Mg3Pd4Pt in Pmmm was studied in ML-DFT-r2SCAN, where its energy width ΔE of the hyperbolic window equals 0.000 eV.
Within ML-DFT-r2SCAN, GaGeIn in P21/m is found to have an energy width ΔE of the hyperbolic window of 0.000 eV.